Neural-network predictions (not simulated directly):

Compound, Space group, Theory, Remark, Result
CrCd8Zn23Te32, No. 111, ML-r2SCAN+rVV10, -, heat of formation -0.5 eV/atom
LaPd5 contact to GaN(000-1), -, ML-r2SCAN with HSE06 band edges, this method failed a lab check, Schottky barrier height for electrons 2.0 eV
Cu6TiVSe8, No. 216, ML-r2SCAN, -, modulus of rigidity 18 GPa
Sr4SbPO, I4mm, ML-r2SCAN+rVV10, -, heat of formation -1.8 eV/atom
NbAu2(10-10) [P6/mmm]/Co2MnAl(111) [Fm-3m] junction, -, ML-r2SCAN+rVV10, this method failed a lab check, interface separation energy 5.0 J/m2
monolayer ZrNCl on Td-WTe2, -, ML-r2SCAN+rVV10, -, W_ad (unrelaxed) 0.2 J/m2
InSc2N3, No. 36, ML-r2SCANh, -, ε_s 13
single-layer Sb2Te3/Sc(10-10) interface, -, ML-r2SCAN+rVV10 with HSE06 band edges, this method failed a lab check, Schottky barrier height for electrons 0.0 eV